ML estimates for real and hypothetical materials

orthorhombic Nb2C(100)/rhombohedral Sr3P2O8(0001) | ML-r2SCAN+rVV10 with HSE06 band edges (remark: this method failed a lab check) | n-SBH 2.18 eV
cubic LuRh2(110)/orthorhombic Bi2GeO5(100) | ML-r2SCAN+rVV10 with HSE06 band edges (remark: this method failed a lab check) | n-SBH 0.80 eV
Pm-3m Ni3Si(110) on P63mc MgTe(11-20) | ML-r2SCAN+rVV10 with HSE06 band edges (remark: this method failed a lab check) | n-SBH 1.44 eV
cubic ScAl3(111)/1:2 ordered perovskite Ba3MgNb2O9(01-11) | ML-r2SCAN+rVV10 with HSE06 band edges (remark: this method failed a lab check) | n-SBH 0.46 eV
tetragonal MoSi2(101)/α-SrTa2O6(100) | ML-r2SCAN+rVV10 with HSE06 band edges (remark: this method failed a lab check) | n-SBH 0.26 eV
I4/mcm CoSn2(110) on Fm-3m Li2S(110), fit 3 | ML-r2SCAN+rVV10 with HSE06 band edges (remark: this method failed a lab check) | n-SBH 1.81 eV
orthorhombic Mo2C(101)/rhombohedral Ga7Te10(01-12) | ML-r2SCAN+rVV10 with HSE06 band edges (remark: this method failed a lab check) | n-SBH 0.86 eV
tetragonal Ti5Te4(100)/SiO2(101) [I-42d], fit 2 | ML-r2SCAN+rVV10 with HSE06 band edges (remark: this method failed a lab check) | n-SBH 2.43 eV
B2 PrMg(110)/rhombohedral GeSb2Te4(0001) | ML-r2SCAN+rVV10 with HSE06 band edges (remark: this method failed a lab check; 4f levels left out) | n-SBH -0.05 eV
α-Ga(100)/rhombohedral YOF(0001) | ML-r2SCAN+rVV10 with HSE06 band edges (remark: this method failed a lab check) | n-SBH 3.01 eV
hexagonal LaCu2(0001)/tetragonal K2MgH4(001) | ML-r2SCAN+rVV10 with HSE06 band edges (remark: this method failed a lab check) | n-SBH 1.89 eV
cubic MgAu(110)/cubic RbF(100), fit 2 | ML-r2SCAN+rVV10 with HSE06 band edges (remark: this method failed a lab check) | n-SBH 1.36 eV
P63/mmc AlTi4N3(0001) on Pnma Ca2SiO4(100) | ML-r2SCAN+rVV10 with HSE06 band edges (remark: this method failed a lab check) | n-SBH 1.15 eV
trigonal Ni2In3(10-10)/orthorhombic MoO3(100) | ML-r2SCAN+rVV10 with HSE06 band edges (remark: this method failed a lab check) | n-SBH 0.25 eV
cubic NdSe(100)/tetragonal CuAlS2(101) | ML-r2SCAN+rVV10 with HSE06 band edges (remark: this method failed a lab check; 4f levels left out) | n-SBH 1.07 eV
P63/mmc Pt2Si3(0001) on P42/mnm GeO2(101) | ML-r2SCAN+rVV10 with HSE06 band edges (remark: this method failed a lab check) | n-SBH 0.44 eV
Pnma Pt3Ge2(100) on R-3m KLaO2(0001) | ML-r2SCAN+rVV10 with HSE06 band edges (remark: this method failed a lab check) | n-SBH 3.99 eV
cubic LaTe(100)/trigonal CuScS2(11-20) | ML-r2SCAN+rVV10 with HSE06 band edges (remark: this method failed a lab check) | n-SBH 0.35 eV
cubic ScAl3(100)/cubic ZnS(100) | ML-r2SCAN+rVV10 with HSE06 band edges (remark: this method failed a lab check) | n-SBH 1.50 eV
bcc Nb(111)/orthorhombic PbCl2(001) | ML-r2SCAN+rVV10 with HSE06 band edges (remark: this method failed a lab check) | n-SBH 0.73 eV
orthorhombic ZrSi(001)/trigonal La2O2S(0001) | ML-r2SCAN+rVV10 with HSE06 band edges (remark: this method failed a lab check) | n-SBH 1.02 eV
MAX-phase Ti2AlN(0001)/monoclinic BiVO4(010) | ML-r2SCAN+rVV10 with HSE06 band edges (remark: this method failed a lab check) | n-SBH 0.32 eV
α-Al(110)/cubic Li2AgSb(100) | ML-r2SCAN+rVV10 with HSE06 band edges (remark: this method failed a lab check) | n-SBH 0.96 eV
cubic Cu3Au(100)/tetragonal Ca3BN3(110) | ML-r2SCAN+rVV10 with HSE06 band edges (remark: this method failed a lab check) | n-SBH 0.38 eV